Neural-network predictions for possibly hypothetical materials (not calculations)

Calculations on triclinic Sr₆Mg₂Cu₄Te₃O₂₁ [P1̄, no. 2] with ML-r²SCAN+U and HSE06 yield a frequency of the strongest IR mode of 492 1/cm.
Calculations on LiSr3IO6 [R-3c] with ML-r²SCAN and HSE06 yield a frequency of the strongest IR mode of 435 1/cm.
With ML-r²SCAN+rVV10 and r²SCAN, we obtain for Cd7HgTe8 [R3m] a frequency of the strongest IR mode of 136 1/cm.
Calculations on K3ScSn2O7 [P63/mmc] with ML-r2SCAN meta-GGA yield a frequency of the strongest IR mode of 413 1/cm.
With ML-r2SCAN meta-GGA, we obtain for Ba2(Se2O5)(SeO3) [P-1] a frequency of the strongest IR mode of 724 1/cm.
Calculations on triclinic VZn₂Hg₂S₂Cl₇ [P1̄, no. 2] with ML-r²SCAN+rVV10 and r²SCAN yield a frequency of the strongest IR mode of 296 1/cm.
Calculations on SmB3O6 [C2/c] with ML-r2SCAN meta-GGA yield a frequency of the strongest IR mode of 1277 1/cm.
With ML-r2SCAN meta-GGA, we obtain for trigonal BaZnMgF₆ [P3, no. 143] a frequency of the strongest IR mode of 341 1/cm.